Surrogate-model predictions

| Compound | Space group | System | Theory | Remark | Result |
|---|---|---|---|---|---|
| Si | - | Ni–Mn complex (Niᵢ–Mnᵢ) | ML-estimated HSE06 | - | complex binding energy for Mnᵢ⁺ + Niᵢ⁰ -> (Mnᵢ–Niᵢ)⁺ (energy cost of separating the pair) 0.32 eV |
| MgO | Fm-3m | Co migration by the interstitial mechanism, rock-salt, charge +2 | ML-r²SCAN | - | migration barrier 0.6 eV |
| GaSb | F-43m | P migration by the interstitial mechanism, zinc-blende, charge +1 | estimated HSE06 | - | migration barrier 0.67 eV |
| sinoite (Si₂N₂O) | - | Ga–F complex (Ga_Si–F_N) | ML-estimated HSE06 | - | complex binding energy for F_N²⁺ + Ga_Si⁻ -> (F_N–Ga_Si)⁺ (energy cost of separating the pair) 2.44 eV |
| 4H-SiC | No. 186 | interstitial Co diffusion, q=+1 | surrogate r²SCAN | - | migration barrier 2.24 eV |
| beta-Ga2O3 | C2/m | As on O's site next to Ti on Ga's site | estimated HSE06 | shallow levels aren't counted | E(0/-) - E_VBM 4.12 eV |
| gallium arsenide GaAs | - | F–vacancy complex (Fᵢ–V_As) | ML-HSE06 | - | complex binding energy for V_As⁺ + Fᵢ⁺ -> (V_As–Fᵢ)²⁺ (energy cost of separating the pair) 1.72 eV |
| 2H-WSe₂ | No. 194 | H–Al complex (Hᵢ–Al_W) | ML-HSE06 | - | complex binding energy for Al_W²⁻ + Hᵢ⁺ -> (Al_W–Hᵢ)⁻ (energy cost of separating the pair) 1.13 eV |
| rhombohedral perovskite LaAlO₃ | - | Hf–Ge complex (Hf_La–Ge_La) | ML-predicted HSE06 | shallow levels aren't counted | E(2+/0) - E_VBM 3.45 eV |
| cubic Y₂O₃ | No. 206 | Ca–Ag complex (Ca_Y–Ag_Y) | ML-predicted HSE06 | - | complex binding energy for Ag_Y⁻ + Ca_Y⁻ -> (Ag_Y–Ca_Y)²⁻ (energy cost of separating the pair) -0.02 eV |
| α-Al₂O₃ | - | Y–Ag complex (Y_Al–Ag_Al) | ML-HSE06 | - | complex binding energy for Ag_Al²⁻ + Y_Al⁰ -> (Ag_Al–Y_Al)²⁻ (energy cost of separating the pair) 0.23 eV |
| monoclinic HfO2 | P21/c | As on O's site next to Ta on Hf's site | ML-predicted HSE06 | - | complex binding energy for As_O⁷⁺ + Ta_Hf⁺ -> (As_O–Ta_Hf)⁸⁺ (energy cost of separating the pair) -1.34 eV |